Estimated by a model fitted to DFT

We ran ML-estimated r2SCAN on the Na–vacancy pair moving on the Co sublattice in hcp cobalt and found that its migration barrier is 1.19 eV.

When migration of the Mo interstitial in zinc blende ZnS (net charge 0) is calculated with ML-predicted HSE06, the migration barrier is 1.19 eV.